Values estimated by a neural network for possibly hypothetical materials (not simulated directly)

ML-r2SCAN run on monoclinic CsAcSnS3 (P2_1/m, no. 11) finished: arithmetic mean of the phonon frequencies = 136 cm^-1